Machine-learning estimates for real and hypothetical materials (not calculations)

Calculations on In14LiNa6As7Te14 in R-3 with ML-r²SCAN+rVV10 yield a bulk modulus of 31.7 GPa. Calculations on HfC in Pmmn with ML-r2SCAN yield a bulk modulus of 241 GPa. With ML-r2SCAN, we obtain for ZnCr2Si in P4/mmm a bulk modulus of 113 GPa. Calculations on Mo2Nb3Zr12Y8C25 in Imma with ML-r2SCAN yield a bulk modulus of 208 GPa.